Estimates, from a fitted model

Columns: ML-estimated band gap [eV]; ML-estimated formation enthalpy [eV/at.]; ML-estimated Young's modulus [GPa]; ML-estimated mean atomic volume [Å³ per atom]
LiDySiO4, 7.07 -3.36 152 11.6
Sr2CoLi2(SeO)2, 2.02 -2.01 87 17.2
CsCdInS3, 2.95 -1.02 32.6 29
Ca3MoS6, 1.91 -1.60 50 24
CdGeRb2Te4, 1.36 -0.69 22.6 35
CdTe0.8S0.2, 1.46 -0.55 40.5 32
Zn0.3Te0.96Cd0.7Se0.04, 1.66 -0.53 44.5 31
BiCl6Ga, 3.47 -1.15 19.2 29
La2NiO6P, 3.49 -3.06 173 12.0
BaK2S6Sn2, 2.65 -1.21 31.6 29
BaIn2Se6Sn, 1.80 -0.95 41.4 29
Dy2LaO7Sb (Fd-3m), 4.61 -3.30 215 13.7
Rb0.8Tl0.2AuCl4, 2.15 -0.98 14.0 29
BeO4P2 (R-3), 6.17 -2.31 51 13.3
Ba3Cr2Se8Sn, 0.82 -1.32 51 27
Cs2Cd0.65Hg5.35S7, 1.73 -0.57 35.8 28
Ba7Al4Se13, 2.89 -1.87 45.1 30
Cl6Cs2HoNa, 7.06 -2.50 29.0 31
BaYAgSe2.4Te0.6, 1.89 -1.69 66 27
NiIn1.46Ga0.54O4, 2.72 -1.79 178 11.5
BaHgSiTe4, 1.61 -0.72 31.5 35
H9Li2Mn, 3.24 -0.09 51 8.0
Br3Cs2Li, 6.83 -2.02 20.5 35
GaV2.4P0.6O9, 2.69 -2.35 83 13.9